ML estimates for possibly hypothetical materials (not simulated directly)

crystal	space group	method	mass density [g cm⁻³]
orthorhombic Cr4OsB4	Immm, No. 71	ML-r2SCAN	8.87